ML estimates for possibly hypothetical materials (not simulated directly).

NaZn2(BO3)Cl2 (R32)
functional: ML-HSE06, on the structure from r²SCAN
high-frequency dielectric constant (HSE06): 2.3

Ga2BiCrO6 (R3)
functional: ML-HSE
ε∞: 5.0

Ba2Si3O8 (C2/m)
functional: ML-r²SCANh
ε∞: 2.8

Al2ZnSnO6 (P-42m)
functional: ML-HSE
ε∞: 3.4